ML-r²SCAN gives LaPdCd (P-62m, hexagonal) a B0 of 76 GPa.